cubic CsH (110) on top of α-CdP₂ (100) | ML-r2SCAN+rVV10 (remark: this method failed a lab check) | work of separation W_sep: 0.75 J m-2
LuAlCr2O6 (space group R3), at 300 K | ML-r2SCAN+U | κL (isotopically pure): 13.6 W m-1 K-1